Estimated by a model fitted to DFT

Q: What does ML-predicted HSE06 give for a vacancy on the Mo sublattice and Ba at a site normally held by Mo on neighbouring sites in 2H-MoS2 (remark: shallow levels aren't counted)?
A: The transition level above valence band (-1/-2) is 0.88 eV.

Task: estimate the estimated HSE06 result for a single N atom replacing O in the first coordination shell of a single Li atom replacing Hf in polar orthorhombic HfO2 (remark: shallow levels aren't counted).
Answer: location of ε(-3/-4) above the valence band edge 2.89 eV

Q: What does ML-estimated HSE06 give for the 1NN complex of the K_i defect with one Se atom in place of a host Si atom in silicon (remark: shallow levels aren't counted)?
A: The energy of the +2/+1 transition below the conduction band bottom is 0.9 eV.

Task: estimate the ML-predicted HSE06 result for the first-neighbour pair formed by S occupying one O site and F substituting for O in Si2N2O (Cmc21) (remark: shallow levels aren't counted).
Answer: energy of the +1/-1 transition above the valence band top 3.78 eV

Q: What does ML-estimated HSE06 give for a single Cl interstitial as a nearest neighbour of Zn substituting for Ge in rutile GeO2 (remark: shallow levels aren't counted)?
A: The +1/0 thermodynamic level (from VBM) is 0.61 eV.

Q: What does ML-estimated HSE06 give for beryllium replacing an indium atom paired with a Li_In substitution in zinc-blende InP?
A: The reaction energy gain for Be_In(-1) + Li_In(0) + h⁺ → Be_In–Li_In(0) is 0.55 eV.

Task: estimate the estimated HSE06 result for a nearest-neighbor pair of a Ti_Ga substitution and molybdenum at a gallium site in β-Ga2O3 (remark: shallow levels aren't counted).
Answer: position of the +4/+3 level above the VBM 1.04 eV

Task: estimate the surrogate HSE06 result for the nearest-neighbour pair of Cu on the La sublattice and substitutional Sr on the La site in hexagonal La2O3 (remark: shallow levels aren't counted).
Answer: ε(-2/-3) referenced to the valence band edge 2.04 eV

Q: What does ML-estimated HSE06 give for Pt migration by the interstitial mechanism in GaP (F-43m) (zinc-blende, charge +1)?
A: The activation energy for migration is 0.54 eV.

Task: estimate the ML-r2SCAN result for migration of interstitial nitrogen in SiC (P63mc) (4H, charge +2).
Answer: migration barrier 2.15 eV

Task: estimate the ML-predicted HSE06 result for a complex of a cadmium atom occupying an aluminum site and strontium in place of one lanthanum atom in rhombohedral LaAlO3.
Answer: binding energy evaluated at the valence band's top 0.19 eV

Task: estimate the ML-estimated r2SCAN result for nitrogen migration by the interstitial mechanism in Nb (Im-3m) (bcc).
Answer: migration enthalpy 1.3 eV

Task: estimate the surrogate HSE06 result for the Cl_O-S_O pair in bixbyite Y2O3.
Answer: binding energy (positive if they attract) (Fermi level at mid-gap) 0.3 eV

Q: What does estimated HSE06 give for interstitial Au atoms in the +3 charge state in MgO (rock-salt)?
A: The activation energy for migration is 1.71 eV.

Q: What does ML-HSE06 give for a nearest-neighbor pair of W at a Ti site and a Sc_Ti substitution in rutile TiO2?
A: The binding energy in the neutral charge state is 2.93 eV.

Q: What does ML-estimated HSE06 give for Cr in interstitial configuration carrying total charge 0 in BAs (zinc-blende)?
A: The migration barrier is 2.31 eV.

Task: estimate the ML-r2SCAN result for As_O–V_O pair with charge +1 in SnO2 (rutile).
Answer: migration barrier 2.47 eV

Q: What does estimated HSE06 give for the nearest-neighbour configuration of the Sr_Ga substitutional defect and the Fe interstitial in zinc-blende GaAs (F-43m)?
A: The binding energy of the neutral pair is 1.18 eV.

Q: What does ML-estimated r2SCAN give for the +1 state of interstitial P in ZnO (wurtzite)?
A: The migration barrier is 1.09 eV.

Q: What does ML-estimated r2SCAN give for the Pt interstitial with charge +2 in BN (P63/mmc) (hexagonal)?
A: The kinetic barrier to long-range diffusion is 0.64 eV.

Q: What does estimated HSE06 give for Y in place of one Si atom paired with a K interstitial in ZrSiO4 (I41/amd)?
A: The binding energy with the Fermi level at the valence band's top is 0.06 eV.

Task: estimate the ML-predicted HSE06 result for a single Sn atom replacing Zn with Lu substituting for Zn as its nearest neighbour in ZnTe (F-43m).
Answer: binding energy (positive if they attract) (Fermi level at mid-gap) 0.2 eV

Task: estimate the ML-predicted r2SCAN result for Se migration by the interstitial mechanism in ZrO2 (P42/nmc) (tetragonal, charge +2).
Answer: rate-limiting migration barrier 1.43 eV

Q: What does estimated HSE06 give for the 1NN complex of one Ag atom in place of a host Ga atom with C occupying one N site in wurtzite GaN (remark: shallow levels aren't counted)?
A: The E(-2/-3) − E_VBM is 3.06 eV.

Task: estimate the surrogate HSE06 result for C on O's site next to Ta on Al's site in α-Al2O3.
Answer: fixed-charge binding energy (q = -4) -0.19 eV

Task: estimate the ML-predicted HSE06 result for an extra N atom between lattice sites and the Sn_C substitutional defect on neighbouring sites in diamond (C).
Answer: binding energy (positive if they attract) (Fermi level at the conduction band's bottom) 0.69 eV

Task: estimate the ML-estimated HSE06 result for a complex of substitutional zirconium on the indium sublattice and a nickel atom at an interstitial site in bixbyite In2O3 (remark: shallow levels aren't counted).
Answer: transition level above valence band (+2/+1) 1.97 eV

Q: What does ML-HSE06 give for interstitial Co next to interstitial F in tetragonal SnO?
A: The binding energy for all-neutral constituents is 1.02 eV.

Task: estimate the estimated HSE06 result for the In_Ga-N_i pair in zinc-blende GaSb.
Answer: binding energy of the +1 complex 0.07 eV

Q: What does surrogate HSE06 give for a complex of oxygen on the silicon site and interstitial copper in zinc-blende SiGe (an ordered alloy)?
A: The defect-pair binding energy for O_Si(-1) + Cu_i(+1) → O_Si–Cu_i(0) is 1.27 eV.

Task: estimate the ML-estimated HSE06 result for interstitial silicon beside a N_O substitution in α-quartz SiO2 (P3221).
Answer: neutral complex dissociation energy 3.28 eV

Task: estimate the ML-HSE06 result for a complex of an As_Ca substitution and Sn substituting for Ca in CaF2 (Fm-3m).
Answer: binding energy (positive if they attract) (As_Ca(+1) + Sn_Ca(+2) → As_Ca–Sn_Ca(+3)) -0.09 eV